CrZn4Rh in F-43m by ML-DFT-r2SCAN => average interband ε₂ between 800 and 2500 nm 24